{"compound": "Ti3Ga on GaN (0001)", "method": "ML-r²SCAN with HSE06 band edges", "remark": "this method failed a lab check", "electron injection barrier [eV]": 0.78}
{"compound": "Zr3Au on 3C-SiC (001)", "method": "ML-r²SCAN with HSE06 band edges", "remark": "this method failed a lab check", "electron injection barrier [eV]": 0.30}
{"compound": "LaSi on 3C-SiC(110)", "method": "ML-r²SCAN with HSE06 band edges", "remark": "this method failed a lab check", "electron injection barrier [eV]": 0.56}
{"compound": "Ni2P on ZnO (0001)", "method": "ML-r²SCAN with HSE06 band edges", "remark": "this method failed a lab check", "electron injection barrier [eV]": 0.26}
{"compound": "HfGe2 on SiGe (001)", "method": "ML-r²SCAN with HSE06 band edges", "remark": "this method failed a lab check", "electron injection barrier [eV]": 0.62}
{"compound": "Lu3Si5 on c-BN (110)", "method": "ML-r²SCAN with HSE06 band edges", "remark": "this method failed a lab check", "electron injection barrier [eV]": 2.63}
{"compound": "Zr2Ni on InP(001)", "method": "ML-r²SCAN with HSE06 band edges", "remark": "this method failed a lab check", "electron injection barrier [eV]": 0.27}
{"compound": "Hf2Pd on ZnO (000-1)", "method": "ML-r²SCAN with HSE06 band edges", "remark": "this method failed a lab check", "electron injection barrier [eV]": -0.11}
{"compound": "ZrNi2Ga on diamond (001)", "method": "ML-r²SCAN with HSE06 band edges", "remark": "this method failed a lab check", "electron injection barrier [eV]": 4.15}
{"compound": "Pt2Ga3 on ZnO(0001)", "method": "ML-r²SCAN with HSE06 band edges", "remark": "this method failed a lab check", "electron injection barrier [eV]": 0.04}
{"compound": "Co2Si on AlN (0001)", "method": "ML-r²SCAN with HSE06 band edges", "remark": "this method failed a lab check", "electron injection barrier [eV]": 2.54}
{"compound": "CaSn3 on Si (001), with Pd segregation", "method": "ML-r²SCAN with HSE06 band edges", "remark": "this method failed a lab check", "electron injection barrier [eV]": 0.39}
{"compound": "Ti3Ga on diamond(001)", "method": "ML-r²SCAN with HSE06 band edges", "remark": "this method failed a lab check", "electron injection barrier [eV]": 3.64}
{"compound": "Au3In on AlP (110)", "method": "ML-r²SCAN with HSE06 band edges", "remark": "this method failed a lab check", "electron injection barrier [eV]": 1.07}
{"compound": "ZrIr3 on SiGe (001)", "method": "ML-r²SCAN with HSE06 band edges", "remark": "this method failed a lab check", "electron injection barrier [eV]": 0.62}
{"compound": "PdH on diamond(001)", "method": "ML-r²SCAN with HSE06 band edges", "remark": "this method failed a lab check", "electron injection barrier [eV]": 4.40}
{"compound": "ZrB2 on α-Ga2O3 (0001)", "method": "ML-r²SCAN with HSE06 band edges", "remark": "this method failed a lab check", "electron injection barrier [eV]": 0.16}
{"compound": "TiCu2Al on BP(110)", "method": "ML-r²SCAN with HSE06 band edges", "remark": "this method failed a lab check", "electron injection barrier [eV]": 1.29}
{"compound": "Mg2Y on InAlAs2 (001)", "method": "ML-r²SCAN with HSE06 band edges", "remark": "this method failed a lab check", "electron injection barrier [eV]": 0.19}
{"compound": "V2AlC on diamond (110)", "method": "ML-r²SCAN with HSE06 band edges", "remark": "this method failed a lab check", "electron injection barrier [eV]": 4.40}
{"compound": "TiNi2Ga on Ge (111)", "method": "ML-r²SCAN with HSE06 band edges", "remark": "this method failed a lab check", "electron injection barrier [eV]": 0.44}
{"compound": "YSn3 on Ga2AsSb (001)", "method": "ML-r²SCAN with HSE06 band edges", "remark": "this method failed a lab check", "electron injection barrier [eV]": -0.14}
{"compound": "ZrGe2 on AlN (0001)", "method": "ML-r²SCAN with HSE06 band edges", "remark": "this method failed a lab check", "electron injection barrier [eV]": 2.46}
{"compound": "Ag3Sb on AlN (0001)", "method": "ML-r²SCAN with HSE06 band edges", "remark": "this method failed a lab check", "electron injection barrier [eV]": 2.03}